Predictions of a model fitted to DFT for known or invented materials (not simulated directly):

When RaAlBi3O5F4 [P2] is calculated with ML-r2SCAN+rVV10, the CBM effective mass is 0.57 mₑ.

When v_{Ga} (q = 0) in Ga3Al13 [Amm2] (in the gallium-rich limit) is calculated with ML-r2SCAN meta-GGA, the E_form is 0.22 eV.

When amorphous B51P49 at 2.318 g/cm³ is calculated with ML-r2SCAN+rVV10 (remark: a learned potential made the glass), the Young modulus is 154 GPa.

We ran ML-r2SCAN+rVV10 on a Fd-3m LaMg2(111)/P6_3/m Sr3GaN3(0001) stack (remark: this method failed a lab check) and found that its ideal work of separation (W_sep) is 1.61 J/m².

When a zinc sulfide/In0.5Al0.5As0.3125P0.6875 heterostructure grown on Ge(001) is calculated with ML-HSE06 + SOC (remark: this method failed a lab check), the valence band step from In0.5Al0.5As0.3125P0.6875 to ZnS is -0.84 eV.

When Zr4InSnN2 [P-6m2] is calculated with ML-r2SCAN meta-GGA, the incompressibility is 144 GPa.

We ran ML-r2SCAN meta-GGA on the (100) surface of MgPd2Te [P4/mmm] and found that its energy of sulfur adsorption with the regularized-restored SCAN (r²SCAN) functional is -1.07 eV.

When non-crystalline (SnO2)0.718(Ga2O3)0.147(SiO2)0.106(Al2O3)0.029 is calculated with ML-r2SCAN+rVV10 (remark: a learned potential made the glass), the Young modulus is 124 GPa.